Surrogate-model predictions

compound, symmetry, case, functional, remark, result
wurtzite zinc monoxide, P6_3mc, interstitial Zn adjacent to Ga incorporated on the Zn sublattice, ML-predicted HSE06 hybrid DFT, -, "association energy (Fermi level at the conduction band minimum, positive means attraction) -0.55 eV"
zincblende zinc monosulfide, F-43m, H interstitial adjacent to C incorporated on the S sublattice, ML-estimated HSE06 hybrid DFT, shallow levels aren't counted, (1+/0) charge transition level above the VBM 0.4 eV
monoclinic hafnium(IV) oxide, -, In incorporated on the Hf sublattice adjacent to As incorporated on the O sublattice, estimated HSE06 hybrid DFT, shallow levels aren't counted, (4+/2+) charge transition level above the VBM 1.95 eV
zinc-blende CdTe, F-43m, Ta on Cd's site next to interstitial Cu, ML-estimated HSE06 hybrid DFT, -, "association energy (Fermi level at the conduction band minimum, positive means attraction) -0.2 eV"
4H-carborundum, -, Al incorporated on the Si sublattice adjacent to Al incorporated on the Si sublattice, estimated HSE06 hybrid DFT, -, "association energy (Fermi level in the middle of the gap, positive means attraction) -0.52 eV"
low quartz (silicon(IV) oxide), -, Ge incorporated on the Si sublattice adjacent to Fe incorporated on the Si sublattice, surrogate HSE06 hybrid DFT, -, "association energy (neutral pair from neutral constituents, positive means attraction) 0.06 eV"
2H-aluminium nitride, -, Be interstitial adjacent to Mg incorporated on the Al sublattice, estimated HSE06 hybrid DFT, -, "association energy (Mg(Al)′ + Be(i)•• -> (Mg(Al)–Be(i))•, positive means attraction) 1.62 eV"
bixbyite In2O3, Ia-3, Cl on O's site next to interstitial K, ML-predicted HSE06 hybrid DFT, -, "association energy (Cl(O)• + K(i)• -> (Cl(O)–K(i))••, positive means attraction) -0.32 eV"
zincblende zinc telluride, F-43m, "S(i) migration, doubly negative", ML-r2SCAN meta-GGA, -, migration barrier 1.2 eV
wurtzite gallium mononitride, P6_3mc, Sb incorporated on the Ga sublattice adjacent to Nb incorporated on the Ga sublattice, ML-HSE06 hybrid DFT, -, "association energy (Fermi level at the conduction band minimum, positive means attraction) 0.43 eV"
cubic gallium monoarsenide, -, Cl interstitial adjacent to the Be interstitial, ML-estimated HSE06 hybrid DFT, -, "association energy (Fermi level in the middle of the gap, positive means attraction) 1.11 eV"
ordered zincblende GeSi, F-43m, "La(i) migration, triply positive", ML-estimated r2SCAN meta-GGA, -, migration barrier 1.59 eV
beta-Ga2O3, C2/m, P on O's site next to a vacancy of Ga, surrogate HSE06 hybrid DFT, shallow levels aren't counted, (2+/0) charge transition level above the VBM 2.75 eV
elemental silicon-I, -, Pd substitutional adjacent to an Al substitutional, estimated HSE06 hybrid DFT, shallow levels aren't counted, donor ionization energy (1+/0) 0.76 eV
germanium-I, -, Zn substitutional adjacent to an Al substitutional, estimated HSE06 hybrid DFT, shallow levels aren't counted, (2−/3−) charge transition level above the VBM 0.52 eV
zincblende zinc monoselenide, F-43m, Mn interstitial adjacent to Y incorporated on the Zn sublattice, ML-estimated HSE06 hybrid DFT, -, "association energy (neutral pair from neutral constituents, positive means attraction) 0.64 eV"
rutile (titanium(IV) oxide), -, vanadium interstitial adjacent to the Co interstitial, surrogate HSE06 hybrid DFT, shallow levels aren't counted, (2+/1+) charge transition level below the CBM 0.41 eV
BN, F-43m, Be on B's site next to Hf on B's site, estimated HSE06 hybrid DFT, -, "association energy (Be(B)′ + Hf(B)• -> (Be(B)–Hf(B))×, positive means attraction) 0.83 eV"
ordered crystalline indium gallium zinc oxide, P2/m, "Si(i) migration, net charge 0", ML-predicted r2SCAN meta-GGA, -, migration barrier 0.88 eV
rhombohedral lanthanum aluminium oxide, R-3c, P incorporated on the La sublattice adjacent to Hf incorporated on the Al sublattice, estimated HSE06 hybrid DFT, -, "association energy (Hf(Al)• + P(La)•• -> (Hf(Al)–P(La))•••, positive means attraction) 0.2 eV"
cubic scandium sesquioxide, Ia-3, Cu incorporated on the Sc sublattice adjacent to C incorporated on the O sublattice, ML-predicted HSE06 hybrid DFT, -, "association energy (neutral pair from neutral constituents, positive means attraction) 4.76 eV"
MgO, Fm-3m, "Sb migration by the interstitial mechanism, rock-salt, charge +3", estimated r2SCAN meta-GGA, -, migration barrier 2.17 eV
Cu2O, Pn-3m, "S migration by the interstitial mechanism, cuprite, charge -2", ML-predicted HSE06 hybrid DFT, -, migration barrier 0.38 eV
tetragonal strontium titanium trioxide, I4/mcm, "migration of the Te(O)–V(O) pair, doubly positive", ML-estimated r2SCAN meta-GGA, -, migration barrier 1.46 eV